Values estimated by a neural network for real and hypothetical materials

1. P-4m2 Si3Ge(112) [diamond structure (110)] on R3m BaTiO3(11-20): ML-r2SCAN+rVV10 (remark: this method failed a lab check) work of interfacial separation 1.78 J/m2
2. Pnnm OsP2(101)/Im-3 IrAs3(100): ML-r2SCAN+rVV10 (remark: this method failed a lab check) work of interfacial separation 2.19 J/m2